Estimates, from a fitted model

ML-estimated thermal conductivity [W/(m K)]
SrLiH9O6 | 1.31
YNiGa | 13.2
Cd0.97Zn0.03Te | 3.52
C2/c Nd2O2(CO3) | 2.12
Zr2Cd2Sn2Ir | 9.2
AlTe3Ge | 1.05
LiAlS2 | 10.4
I-4 Ga2HgTe4 | 1.23
YGaAs | 11.4
Cd0.36Hg0.64Te | 0.96
Na5GeSb3 | 1.10
Rb3In2I6Cl3 | 0.370
Ni23Y6 | 26.0
Sc2P | 11.6
F-43m ScNiAs | 7.0
TbTlSe2 | 1.08
Y2Si2Te7 | 1.05
NbRuO4 | 5.6
NaIF6 | 0.85
LaAgSn | 2.07
Si3Br0.011N3.71O0.209 | 34.6
ordered Al0.125Ga0.875As | 11.9
SmSiAgS4 | 0.78
Tl3Ag3As4Pb2S14 | 0.386